Task: estimate the ML model of a dielectric-dependent hybrid with spin–orbit coupling result for the interface of β-Ga2O3 with β-Al0.25In0.5Ga1.25O3 on β-AlIn0.25Ga0.75O3(010) (remark: this method failed a lab check).
Answer: valence-band offset (β-Ga2O3 minus β-Al0.25In0.5Ga1.25O3) -0.18 eV

Q: What does an ML model of a dielectric-dependent hybrid with spin–orbit coupling give for PbHf0.5Ge0.5O3/LaScO3 on PbZrO3(001) (remark: this method failed a lab check)?
A: The valence-band offset (PbHf0.5Ge0.5O3 minus LaScO3) is 0.72 eV.

Task: estimate the ML model of a dielectric-dependent hybrid with spin–orbit coupling result for the interface of K0.5Na0.5NbO3 with NaSbO3 on NdGaO3(001) (remark: this method failed a lab check).
Answer: valence-band offset (K0.5Na0.5NbO3 minus NaSbO3) 0.87 eV

Task: estimate the ML model of a dielectric-dependent hybrid with spin–orbit coupling result for CaZr0.5Sn0.5O3/Sr0.5Pb0.5Sn0.75Ge0.25O3 on LSAT(001) (remark: this method failed a lab check).
Answer: valence-band offset (CaZr0.5Sn0.5O3 minus Sr0.5Pb0.5Sn0.75Ge0.25O3) -1.21 eV

Q: What does an ML model of a dielectric-dependent hybrid with spin–orbit coupling give for CaSnO3/Ba0.5Sr0.5GeO3 on AgNbO3(001) (remark: this method failed a lab check)?
A: The valence-band offset (CaSnO3 minus Ba0.5Sr0.5GeO3) is -0.98 eV.

Task: estimate the ML model of a dielectric-dependent hybrid with spin–orbit coupling result for the interface of KTa0.25Sb0.75O3 with LaAlO3 on BaHf0.25Ti0.75O3(001) (remark: this method failed a lab check).
Answer: valence-band offset (KTa0.25Sb0.75O3 minus LaAlO3) -0.58 eV

Task: estimate the ML model of a dielectric-dependent hybrid with spin–orbit coupling result for the interface of NaNbO3 with Sr0.5Pb0.5TiO3 on Ba0.5Sr0.5Zr0.5Ti0.5O3(001) (remark: this method failed a lab check).
Answer: valence-band offset (NaNbO3 minus Sr0.5Pb0.5TiO3) -0.69 eV

Q: What does an ML model of a dielectric-dependent hybrid with spin–orbit coupling give for the interface of La0.5Y0.5InO3 with Ba0.5Sr0.5Zr0.75Sn0.25O3 on KNbO3(001) (remark: this method failed a lab check)?
A: The valence-band offset (La0.5Y0.5InO3 minus Ba0.5Sr0.5Zr0.75Sn0.25O3) is 0.69 eV.

Q: What does an ML model of a dielectric-dependent hybrid with spin–orbit coupling give for Ba0.5Pb0.5Zr0.5Ti0.5O3/LaScO3 on Ba0.5Ca0.5Sn0.75Ti0.25O3(001) (remark: this method failed a lab check)?
A: The valence-band offset (Ba0.5Pb0.5Zr0.5Ti0.5O3 minus LaScO3) is 0.58 eV.

Q: What does an ML model of a dielectric-dependent hybrid with spin–orbit coupling give for the interface of β-Al0.5In0.25Ga1.25O3 with β-Al1.25In0.5Ga0.25O3 on β-Al0.25In0.25Ga1.5O3(001) (remark: this method failed a lab check)?
A: The valence-band offset (β-Al0.5In0.25Ga1.25O3 minus β-Al1.25In0.5Ga0.25O3) is 0.23 eV.

Task: estimate the ML model of a dielectric-dependent hybrid with spin–orbit coupling result for LaLuO3/NaSbO3 on BiInO3(001) (remark: this method failed a lab check).
Answer: valence-band offset (LaLuO3 minus NaSbO3) 0.74 eV

Task: estimate the ML model of a dielectric-dependent hybrid with spin–orbit coupling result for SrHfO3/KTa0.25Nb0.75O3 on PbTiO3(001) (remark: this method failed a lab check).
Answer: valence-band offset (SrHfO3 minus KTa0.25Nb0.75O3) -0.24 eV